Surrogate-model predictions for known or invented materials (not first-principles results)

When amorphous Si97Al3 oxide is calculated with ML-DFT-r2SCAN (remark: a learned potential made the glass), the estimated electronic band gap taking tail states into account is 5.24 eV. We ran ML-DFT-r2SCAN on Rb4NaYBeTeSe4 (R3m) and found that its ΔHf is -1.47 eV/atom. We ran ML-r²SCAN+rVV10 on amorphous Co62B38 oxide (remark: a learned potential made the glass) and found that its Young's modulus is 79 GPa. We ran ML-r²SCAN+rVV10 on Na3SnMo2Os4O17 (Fmm2) and found that its G-modulus is 91 GPa.